# Output of a DFT surrogate for possibly hypothetical materials

[ML-DFT-r2SCAN] CaHf2WO8 (space group Cmmm): transverse elastic wave velocity v_t = 3.41 km/s
[ML-DFT-r2SCAN] WPt4Co3 (space group I4/mmm): transverse elastic wave velocity v_t = 2.54 km/s
[ML-DFT-r2SCAN] ZrZn2Ag (space group P4/mmm): transverse elastic wave velocity v_t = 2.35 km/s
[ML-DFT-r2SCAN] Mn2V2NiW (space group P4/mmm): transverse elastic wave velocity v_t = 3.00 km/s
[ML-r2SCAN+rVV10] C9H11BO4 (space group P-1): transverse elastic wave velocity v_t = 2.24 km/s
[ML-DFT-r2SCAN] ScAlNi4 (space group F-43m): transverse elastic wave velocity v_t = 3.28 km/s
[ML-DFT-r2SCAN] Ti6In2Ba (space group P4/mmm): transverse elastic wave velocity v_t = 2.48 km/s
[ML-DFT-r2SCAN] AcOsPSe (space group P4/nmm): transverse elastic wave velocity v_t = 2.24 km/s
[ML-DFT-r2SCAN] Ga4Co4Ir3Pt4Rh (space group P4mm): transverse elastic wave velocity v_t = 2.43 km/s
[ML-DFT-r2SCAN] HoZn2B (space group P6_222): transverse elastic wave velocity v_t = 2.80 km/s
[ML-DFT-r2SCAN] YPd5As2 (space group Immm): transverse elastic wave velocity v_t = 1.78 km/s
[ML-DFT-r2SCAN] CaIrGe (space group Pnma): transverse elastic wave velocity v_t = 2.32 km/s